Learned estimates of DFT results.

Task: estimate the ML-DFT (r2SCAN) result for Zr<sub>2</sub>PdAg [No. 99].
Answer: √⟨v_F²⟩ 5.1 ×10⁵ m/s

Task: estimate the ML-r2SCAN+U result for V<sub>3</sub>BiCO<sub>8</sub> [No. 4].
Answer: energy separation to the next valence band of the same spin 0.01 eV